Predictions of a model fitted to DFT for possibly hypothetical materials (not first-principles results).

At the ML-r²SCAN+rVV10 level, Os(0001) on TaN-ended Ta2N(−12−11) (ε-Fe2N structure) (remark: this method failed a lab check) shows an ideal work of separation (W_sep) of 5.18 J/m².

According to ML-r²SCAN+rVV10, a Pd(001)/NiSi2(111) stack (remark: this method failed a lab check) has an ideal work of separation (W_sep) of 4.15 J/m².

According to ML-r²SCAN+rVV10, TiAl(101) on MoN(10−11) (δ-MoN structure) (remark: this method failed a lab check) has an ideal work of separation (W_sep) of 4.08 J/m².

At the ML-r²SCAN+rVV10 level, a Cr(110)/quartz-structured GeO2(0001) stack (remark: this method failed a lab check) shows an ideal work of separation (W_sep) of 1.75 J/m².

At the ML-r²SCAN+rVV10 level, Pd(111) on Nb2C(01−12) (anti-CdI2 structure) (remark: this method failed a lab check) shows an ideal work of separation (W_sep) of 4.24 J/m².

At the ML-r²SCAN+rVV10 level, an Al(111)/KTaO3(110) stack (remark: this method failed a lab check) shows an ideal work of separation (W_sep) of 0.98 J/m².

According to ML-r²SCAN+rVV10, a CuPd(110)/TaSi2(11−21) stack (remark: this method failed a lab check) has an ideal work of separation (W_sep) of 3.87 J/m².

According to ML-r²SCAN+rVV10, a Co(0001)/B-terminated W2B(001) stack (remark: this method failed a lab check) has an ideal work of separation (W_sep) of 4.55 J/m².

At the ML-r²SCAN+rVV10 level, a Cd(0001)/C-terminated WC(0001) stack (remark: this method failed a lab check) shows an ideal work of separation (W_sep) of 2.15 J/m².

According to ML-r²SCAN+rVV10, Ce(111) on Mg-ended KMgF3(001) (cubic perovskite structure) (remark: this method failed a lab check) has an ideal work of separation (W_sep) of 0.68 J/m².

At the ML-r²SCAN+rVV10 level, Pd(111) on TaN-ended Ta2N(11−21) (ε-Fe2N structure) (remark: this method failed a lab check) shows an ideal work of separation (W_sep) of 4.59 J/m².

According to ML-r²SCAN+rVV10, a NiAl(110)/Ti-terminated PbTiO3(100) stack (remark: this method failed a lab check) has an ideal work of separation (W_sep) of 1.27 J/m².

At the ML-r²SCAN+rVV10 level, a W(110)/rutile-structured GeO2(100) stack (remark: this method failed a lab check) shows an ideal work of separation (W_sep) of 2.90 J/m².

At the ML-r²SCAN+rVV10 level, Fe(110) on NaF(001) (rock salt structure) (remark: this method failed a lab check) shows an ideal work of separation (W_sep) of 0.43 J/m².

According to ML-r²SCAN+rVV10, a TiAl(101)/BeO(10−10) stack (remark: this method failed a lab check) has an ideal work of separation (W_sep) of 0.81 J/m².

At the ML-r²SCAN+rVV10 level, a K(110)/ZnTiO3(10−14) stack (remark: this method failed a lab check) shows an ideal work of separation (W_sep) of 0.84 J/m².

At the ML-r²SCAN+rVV10 level, a Mo(110)/Al-terminated Nb2AlC(0001) stack (remark: this method failed a lab check) shows an ideal work of separation (W_sep) of 4.45 J/m².

At the ML-r²SCAN+rVV10 level, W(110) on CaCO3(10−14) (calcite structure) (remark: this method failed a lab check) shows an ideal work of separation (W_sep) of 0.85 J/m².

At the ML-r²SCAN+rVV10 level, a Cu3Au(111)/LaScO3(001) stack (remark: this method failed a lab check) shows an ideal work of separation (W_sep) of 1.13 J/m².

At the ML-r²SCAN+rVV10 level, a Tl(0001)/ZnTiO3(10−14) stack (remark: this method failed a lab check) shows an ideal work of separation (W_sep) of 0.52 J/m².

According to ML-r²SCAN+rVV10, a Cu(111)/TiAl-terminated Ti3AlC(001) stack (remark: this method failed a lab check) has an ideal work of separation (W_sep) of 3.13 J/m².

According to ML-r²SCAN+rVV10, a Bi(0001)/W-terminated W2B(001) stack (remark: this method failed a lab check) has an ideal work of separation (W_sep) of 1.90 J/m².

According to ML-r²SCAN+rVV10, an Ag(001)/NiSi(111) stack (remark: this method failed a lab check) has an ideal work of separation (W_sep) of 2.21 J/m².

At the ML-r²SCAN+rVV10 level, a Ru(0001)/NbN(110) stack (remark: this method failed a lab check) shows an ideal work of separation (W_sep) of 4.26 J/m².

According to ML-r²SCAN+rVV10, a Nb(110)/TaSi2(0001) stack (remark: this method failed a lab check) has an ideal work of separation (W_sep) of 4.81 J/m².

At the ML-r²SCAN+rVV10 level, a Sn(100)/WSi-terminated W5Si3(110) stack (remark: this method failed a lab check) shows an ideal work of separation (W_sep) of 2.61 J/m².

At the ML-r²SCAN+rVV10 level, a Tl(0001)/Sr-terminated SrHfO3(101) stack (remark: this method failed a lab check) shows an ideal work of separation (W_sep) of 0.60 J/m².

According to ML-r²SCAN+rVV10, an Ir(001)/Zr-terminated ZrB2(0001) stack (remark: this method failed a lab check) has an ideal work of separation (W_sep) of 6.38 J/m².

At the ML-r²SCAN+rVV10 level, Sn(100) on WO3(001) (monoclinic tungsten trioxide structure) (remark: this method failed a lab check) shows an ideal work of separation (W_sep) of 0.57 J/m².

According to ML-r²SCAN+rVV10, an Al(001)/Nb2O5(100) stack (remark: this method failed a lab check) has an ideal work of separation (W_sep) of 1.38 J/m².

At the ML-r²SCAN+rVV10 level, an Au(001)/Ta-terminated Ta2AlC(0001) stack (remark: this method failed a lab check) shows an ideal work of separation (W_sep) of 4.37 J/m².

At the ML-r²SCAN+rVV10 level, a Sb(0001)/AlPO4(10−12) stack (remark: this method failed a lab check) shows an ideal work of separation (W_sep) of 0.19 J/m².